Estimated by a model fitted to DFT

formula	theory	remark	work of separation [J/m²]
Pm-3m CuAu3(110) on P-4m2 InGaAs2(100) [zincblende (110)]	ML-r2SCAN+rVV10	this method failed a lab check: work of separation	1.7
trinickel boride (011)/diniobium carbide (100) interface	ML-r2SCAN+rVV10	-	4.45